Machine-learning estimates, not calculations

1. monoclinic HfO2, Fe on Hf's site next to interstitial N: ML-estimated HSE06 (remark: shallow levels aren't counted) transition level above valence band (+1/0) 2.26 eV
2. wurtzite AlN, Fe on Al's site next to Ga on Al's site: surrogate HSE06 (remark: shallow levels aren't counted) thermodynamic 0/-1 level above the valence band 3.39 eV
3. Al2O3 (space group R-3c), Fe on Al moving with a neighbouring V_Al with charge -2, corundum: ML-predicted HSE06 long-range migration barrier 2.43 eV
4. 4H-SiC (space group P63mc), nearest-neighbour configuration of the Cl_C substitutional defect and S occupying one Si site: ML-predicted HSE06 binding energy (positive if they attract) (Fermi level at the conduction band's bottom) 2.12 eV
5. Hf0.5Zr0.5O2 in hafnia's polar orthorhombic form, with Hf and Zr in alternate (001) planes, Al on Hf's site next to S on O's site: estimated HSE06 (remark: shallow levels aren't counted) +1/-1 transition level relative to the CBM (downward) 3.14 eV
6. GeO2, interstitial N atom with charge -3, α-quartz: ML-predicted r2SCAN migration energy 1.7 eV
7. α-quartz SiO2, nearest-neighbor pair of a sodium interstitial and a beryllium atom at an interstitial site: ML-HSE06 binding energy with the Fermi level at the conduction band's bottom 0.68 eV
8. β-Ga2O3, substitutional Re on the Ga site and C occupying one Ga site on neighbouring sites: ML-HSE06 binding energy, neutral complex from neutral partners 0.64 eV